Estimates for ideal, clean interfaces

1. P4/nmm ZrS(001) on P42/mmc PtS(110): ML-predicted r²SCAN+rVV10 (remark: this method failed a lab check: work of separation) interfacial work of separation 1 J m⁻²
2. I-4 Ti3Ge(110) on P42/mnm RuO2(100): ML-predicted r²SCAN+rVV10 interfacial work of separation 4.9 J m⁻²
3. tetragonal CuInSe2(103)/tetragonal InGaAs2(100) [zincblende (110)] interface: ML-predicted r²SCAN+rVV10 interfacial work of separation 0.8 J m⁻²
4. trigonal Zr5Te6(10-10)/cubic PdGa(111) interface: ML-predicted r²SCAN+rVV10 interfacial work of separation 2 J m⁻²
5. cubic ScNi2(111)/hexagonal MgB2(0001) interface: ML-predicted r²SCAN+rVV10 interfacial work of separation 4.8 J m⁻²
6. cubic CoAl(110)/cubic Al(100) interface: ML-predicted r²SCAN+rVV10 interfacial work of separation 3.4 J m⁻²
7. hexagonal Ti2AlN(0001)/orthorhombic Ta3N5(001) interface: ML-predicted r²SCAN+rVV10 (remark: this method failed a lab check: work of separation) interfacial work of separation 4.8 J m⁻²
8. P4/mmm TiAl(001) on Cmcm ZrSi(001): ML-predicted r²SCAN+rVV10 interfacial work of separation 3.5 J m⁻²